Formula; Theory; Remark; Energy of formation from the elements [eV atom⁻¹]
amorphous Nb43Al37Mo20 oxide; ML-r2SCAN+rVV10; a learned potential made the glass; -2.83